According to ML-r2SCAN, MnRhGa$_{2}$ (space group P4/mmm) has a Pugh ratio (K/G) of 2.18.